Machine-learning estimates, not calculations

* LaZn<sub>5</sub>(10-10) [P6/mmm]/Re(10-10) [P6<sub>3</sub>/mmc] interface: surrogate r2SCAN+rVV10 ideal work of separation (W<sub>sep</sub>) 3.35 J/m^2
* Pmn21 Cu2HgSiSe4(010) on P-3m1 Nd2O2S(0001): surrogate r2SCAN+rVV10 ideal work of separation (W<sub>sep</sub>) 0.7 J/m^2
* P42/nmc ZrO2(101) on P-3m1 SnS2(0001): surrogate r2SCAN+rVV10 ideal work of separation (W<sub>sep</sub>) 0.47 J/m^2
* HfGe<sub>2</sub>(010) [Cmcm]/InTe(110) [Fm-3m] interface: surrogate r2SCAN+rVV10 ideal work of separation (W<sub>sep</sub>) 1.33 J/m^2
* P4/nmm TmOI(001) on Pnma Sb2S3(100): surrogate r2SCAN+rVV10 ideal work of separation (W<sub>sep</sub>) 0.19 J/m^2
* NbPd<sub>3</sub>(101) [I4/mmm]/Ga<sub>2</sub>O<sub>3</sub>(01-12) [R-3c] interface: surrogate r2SCAN+rVV10 (remark: this method failed a lab check: work of separation) ideal work of separation (W<sub>sep</sub>) 3.26 J/m^2
* AlB<sub>2</sub>(10-12) [P6/mmm]/Ba<sub>2</sub>PbO<sub>4</sub>(001) [I4/mmm] interface: surrogate r2SCAN+rVV10 (remark: this method failed a lab check: work of separation) ideal work of separation (W<sub>sep</sub>) 2.47 J/m^2
* Cu<sub>6</sub>Sn<sub>5</sub>(001) [C2/c]/GdGaO<sub>3</sub>(100) [Pnma] interface: surrogate r2SCAN+rVV10 (remark: this method failed a lab check: work of separation) ideal work of separation (W<sub>sep</sub>) 0.95 J/m^2
* Co<sub>2</sub>MnSn(100) [Fm-3m]/PtGe<sub>2</sub>(110) [Pnnm] interface: surrogate r2SCAN+rVV10 ideal work of separation (W<sub>sep</sub>) 3.37 J/m^2
* Nb<sub>5</sub>N<sub>6</sub>(0001) [P6<sub>3</sub>/mcm]/Cu<sub>3</sub>Al(100) [Pmmn] interface: surrogate r2SCAN+rVV10 ideal work of separation (W<sub>sep</sub>) 2.39 J/m^2
* ZrSiS(001) [P4/nmm]/Ti<sub>5</sub>Si<sub>3</sub>(10-10) [P6<sub>3</sub>/mcm] interface: surrogate r2SCAN+rVV10 ideal work of separation (W<sub>sep</sub>) 2.67 J/m^2
* ZrO<sub>2</sub>(101) (tetragonal zirconia type) covered by NiAl(110): surrogate r2SCAN+rVV10 (remark: this method failed a lab check: a work of adhesion's change between two substrates) separation work 0.98 J/m^2
* LiPb(11-20) [R-3m]/ZnGeAs<sub>2</sub>(110) [I-42d] interface: surrogate r2SCAN+rVV10 (remark: this method failed a lab check: work of separation) ideal work of separation (W<sub>sep</sub>) 0.89 J/m^2
* P-3m1 PtTe2(0001) on Fm-3m TbN(100): surrogate r2SCAN+rVV10 (remark: this method failed a lab check: work of separation) ideal work of separation (W<sub>sep</sub>) 0.66 J/m^2
* TiAl(110) [P4/mmm]/Si<sub>3</sub>Ge(112) [P-4m2] [diamond structure (110)] interface: surrogate r2SCAN+rVV10 (remark: this method failed a lab check: work of separation) ideal work of separation (W<sub>sep</sub>) 2.69 J/m^2
* Yb<sub>3</sub>Si<sub>5</sub>(10-11) [P-62m]/W<sub>2</sub>C(111) [Pbcn] interface: surrogate r2SCAN+rVV10 ideal work of separation (W<sub>sep</sub>) 3.75 J/m^2
* Nb<sub>5</sub>Te<sub>4</sub>(110) [I4/m]/Au(110) [Fm-3m] interface: surrogate r2SCAN+rVV10 ideal work of separation (W<sub>sep</sub>) 1.3 J/m^2
* Nb(110) [Im-3m]/RuAl<sub>2</sub>(001) [Fddd] interface: surrogate r2SCAN+rVV10 (remark: this method failed a lab check: work of separation) ideal work of separation (W<sub>sep</sub>) 3.93 J/m^2
* tugarinovite-type WO<sub>2</sub>(100) covered by Tl(0001): surrogate r2SCAN+rVV10 (remark: this method has passed no lab check, and failed one on pairs that react) separation work 0.8 J/m^2
* Hf<sub>2</sub>Ge(211) [I4/mcm]/Ca<sub>4</sub>Sb<sub>2</sub>O(001) [I4/mmm] interface: surrogate r2SCAN+rVV10 (remark: this method failed a lab check: work of separation) ideal work of separation (W<sub>sep</sub>) 1.28 J/m^2
* LaPt<sub>2</sub>(100) [Fd-3m]/Sr<sub>2</sub>ZnN<sub>2</sub>(001) [I4/mmm] interface: surrogate r2SCAN+rVV10 (remark: this method failed a lab check: work of separation) ideal work of separation (W<sub>sep</sub>) 1.85 J/m^2
* P4/nmm TaMoN(001) on P4/nmm AgLaOS(001): surrogate r2SCAN+rVV10 (remark: this method failed a lab check: work of separation) ideal work of separation (W<sub>sep</sub>) 1.16 J/m^2
* Pm-3m MgAg(110) on P-31c Ti3O(10-10): surrogate r2SCAN+rVV10 ideal work of separation (W<sub>sep</sub>) 2.29 J/m^2
* NbAu<sub>2</sub>(11-20) [P6/mmm]/Ir(110) [Fm-3m] interface: surrogate r2SCAN+rVV10 ideal work of separation (W<sub>sep</sub>) 4.66 J/m^2